These calculated values have been blurred a little, so none is exact

compound  symmetry  case  functional  remark  result
monoclinic HfO2  P21/c  Ti on Hf's site next to interstitial F  approximate HSE06  Ti_Hf–F_i can rearrange into a lower defect  charge-state transition level (2-/3-) referenced to the VBM 5.74 eV
4H-SiC  P63mc  O on C's site next to a vacancy of C  approximate HSE06  -  pairing energy (neutral pair from neutral constituents, positive = bound) 2.97 eV
m-ZrO2  -  La substitutional on Zr (La_Zr)  approximate HSE06  the host may rearrange around La_Zr(+1)  charge-state transition level (+/0) referenced to the VBM 0.45 eV
wurtzite GaN  P63mc  Sc–C defect pair (Sc_Ga–C_Ga)  approximate HSE06  -  pairing energy (neutral pair from neutral constituents, positive = bound) -0.49 eV
alpha-Al2O3  -  Zr–F defect pair (Zr_Al–F_O)  approximate HSE06  -  pairing energy (F_O^{•} + Zr_Al^{•} ⇌ (F_O-Zr_Al)^{••}, positive = bound) -0.37 eV
C  Fd-3m  Co migration by the interstitial mechanism, diamond-cubic, charge +1, unpaired electrons: 2  approximate HSE06  -  3D migration barrier 0.78 eV
diamond-cubic Ge  Fd-3m  F–Ga defect pair (F_i–Ga_Ge)  approximate HSE06  -  pairing energy (Ga_Ge′ + F_i^{•} ⇌ (Ga_Ge-F_i)^{×}, positive = bound) 0.5 eV